Y2Ho5Sc3Cd5O20 (Imma) by ML-r²SCAN shifted to the HSE06 gap (remark: 4f levels left out) => estimated optical absorption onset relative to E_g 0.412 eV
HfMg4AsN3 (Pbam) by ML-r²SCAN shifted to the HSE06 gap => estimated optical absorption onset relative to E_g 0.453 eV
Sc4Cu4O4Se3S (P4mm) by ML-r²SCAN shifted to the HSE06 gap => estimated optical absorption onset relative to E_g 0.159 eV
Rb2VO2F3 (Pnma) by ML-r²SCAN shifted to the HSE06 gap => estimated optical absorption onset relative to E_g 0.072 eV
Y3O3(PO4) (C2/m) by ML-r²SCAN shifted to the HSE06 gap => estimated optical absorption onset relative to E_g 0.306 eV
Tl3Mn2US6 (C2/m) by ML-r²SCAN+rVV10 shifted to the HSE06 gap => estimated optical absorption onset relative to E_g 0.224 eV
B10H14O5 (P-1) by ML-r²SCAN+rVV10 shifted to the HSE06 gap => estimated optical absorption onset relative to E_g 0.081 eV
KYMo2O8 (P-3m1) by ML-r²SCAN shifted to the HSE06 gap => estimated optical absorption onset relative to E_g 0.128 eV
Li2Ge7Rh4SeS8 (Cmc2_1) by ML-r²SCAN shifted to the HSE06 gap => estimated optical absorption onset relative to E_g 0.243 eV
BiSc2O5 (Pc) by ML-r²SCAN shifted to the HSE06 gap => estimated optical absorption onset relative to E_g 0.193 eV
Sc6SeO12 (R-3) by ML-r²SCAN shifted to the HSE06 gap => estimated optical absorption onset relative to E_g 0.192 eV
cesium zirconium iodide (Cs2ZrI6) (R-3) by ML-r²SCAN shifted to the HSE06 gap + SOC => estimated optical absorption onset relative to E_g 0.115 eV
potassium tetratungstate (K2W4O13) (C2/m) by ML-r²SCAN shifted to the HSE06 gap => estimated optical absorption onset relative to E_g 0.490 eV
CuGeAsS (R3m) by ML-r²SCAN shifted to the HSE06 gap => estimated optical absorption onset relative to E_g 0.216 eV
Sr4N2FCl (R-3m) by ML-r²SCAN+rVV10 shifted to the HSE06 gap => estimated optical absorption onset relative to E_g 0.100 eV
(NH4)2PaI7 (P21/c) by ML-r²SCAN shifted to the HSE06 gap + SOC => estimated optical absorption onset relative to E_g 0.079 eV
TlAl2Cl3 (I4/mmm) by ML-r²SCAN+rVV10 shifted to the HSE06 gap => estimated optical absorption onset relative to E_g 0.268 eV
Sr4Cd2Sb3I3 (R-3m) by ML-r²SCAN+rVV10 shifted to the HSE06 gap => estimated optical absorption onset relative to E_g 0.301 eV
Rb2CuI5 (I4mm) by ML-r²SCAN+rVV10 shifted to the HSE06 gap => estimated optical absorption onset relative to E_g 0.027 eV
EuCuF5 (C2/c) by ML-r²SCAN+U shifted to the HSE06 gap => estimated optical absorption onset relative to E_g 0.052 eV
Rb4V7P2O10F6 (P3c1) by ML-r²SCAN+U shifted to the HSE06 gap => estimated optical absorption onset relative to E_g 0.087 eV
InScF6 (Fm-3m) by ML-r²SCAN shifted to the HSE06 gap => estimated optical absorption onset relative to E_g 0.426 eV
Hf3TeCrCl6 (P3m1) by ML-r²SCAN+rVV10 shifted to the HSE06 gap => estimated optical absorption onset relative to E_g 0.153 eV
Ca6AgHg3Pd2F24 (P-1) by ML-r²SCAN shifted to the HSE06 gap => estimated optical absorption onset relative to E_g 0.176 eV